About these data: all values are estimated by a machine-learned model of the named method and are neither calculated nor measured. Some random noise has been added.

The ML-predicted r2SCAN value of the bulk-to-interface segregation energy for the Te-on-Si substitution where Tl (hcp) meets SiGe(110) (remark: an idealized interface) is -2.6 eV.
The ML-predicted r2SCAN result for the bulk-to-interface segregation energy of one Sc atom in an interstitial position at the interface between NbB and Si(100) (remark: an idealized interface) is about -3.16 eV.
The ML-predicted r2SCAN data give the segregation energy (best interface site versus semiconductor bulk, negative values favour pile-up) for the amorphous Al$_{0.6}$Si$_{0.4}$O$_{1.7}$/Si(100) interface with an interstitial Cu atom (remark: an idealized interface; a learned potential made the glass) as about -0.2 eV.
Here the dopant segregation energy (best interface site relative to the semiconductor interior, negative if the interface is preferred) for Ge substituting for Si at the plane of contact between HfZn$_2$ (relaxed from COD 7221109) and Si(100) (remark: an idealized interface) is given by ML-predicted r2SCAN as 0.3 eV.
ML-predicted r2SCAN puts the energy of segregation (dopant at the optimal interface site minus dopant in the semiconductor) for Cr at an interstitial site at an interface site in the Ru/Si(111) stack (remark: an idealized interface) at -2.06 eV.
